Values estimated by a neural network for materials that may not exist:

1. P31c Ge3N4(10-10) on Pm-3m PbTiO3(110), fit 2: ML-r2SCAN+rVV10 with HSE06 band edges band offset VBM(Ge3N4) − VBM(PbTiO3) 0.66 eV
2. Fm-3m ThO2(110) on Fd-3m La2Hf2O7(110): ML-r2SCAN+rVV10 with HSE06 band edges band offset VBM(ThO2) − VBM(La2Hf2O7) 0.30 eV
3. cubic RuSi(110)/monoclinic HfSe3(10-1) interface: ML-r2SCAN+rVV10 with HSE06 band edges band offset VBM(RuSi) − VBM(HfSe3) 0.01 eV
4. orthorhombic AlInN2(010) [wurtzite (10-10)]/tetragonal CuGaSe2(103) interface: ML-r2SCAN+rVV10 with HSE06 band edges band offset VBM(AlInN2) − VBM(CuGaSe2) -1.16 eV
5. cubic BP(110)/cubic InAs(110) interface, fit 2: ML-r2SCAN+rVV10 with HSE06 band edges band offset VBM(BP) − VBM(InAs) 0.05 eV
6. orthorhombic SrSi6N8(100)/B3 AlSb(100) interface: ML-r2SCAN+rVV10 with HSE06 band edges band offset VBM(SrSi6N8) − VBM(AlSb) -2.19 eV
7. orthorhombic Ca3SiO(110)/orthorhombic K2S3(110) interface, fit 2: ML-r2SCAN+rVV10 with HSE06 band edges band offset VBM(Ca3SiO) − VBM(K2S3) 1.90 eV
8. Fm-3m CaS(100) on P-4m2 InGaSb2(100) [zincblende (110)]: ML-r2SCAN+rVV10 with HSE06 band edges band offset VBM(CaS) − VBM(InGaSb2) -1.81 eV